Properties predicted by machine learning for materials that may not exist (not calculations)

## CaZn2As2 (space group R-3m, rhombohedral), Sn_As
ML-HSE06 results
remark: further charges may be stable
donor level (0/1+) above Ev: 0.01 eV

## ZrMo2 in contact with AlN(0001)
ML-r2SCAN with HSE06 band edges results
remark: this method failed a lab check
n-SBH: 3.02 eV